Neural-network predictions for real and hypothetical materials:

Zn4P6OF12 [#217], interchange of one F atom and one O atom, charge: 0; ML-DFT (r2SCAN); site-exchange energy for two neighboring atoms 1.46 eV
WRh3 contact to H-terminated diamond(110); ML-r²SCAN with HSE06 band edges (remark: this method failed a lab check); n-type SBH 4.85 eV